ML estimates for real and hypothetical materials (not simulated directly):

## Ce3O3N2 (No. 63), Y-for-Ce substitution
an ML model of the study of a defect (r2SCAN, against HSE06's band edges) results
remark: further charges may be stable
defect formation energy (DFE) with E_F at the center of the band gap, under defect-favoring growth conditions: 0.90 eV

## ZnAl2S4 (Cm), S on Zn's site, in the growth that favours it most
ML-r2SCAN+rVV10 with HSE06 band edges results
remark: further charges may be stable
defect formation energy with E_F halfway between the VBM and CBM: 1.61 eV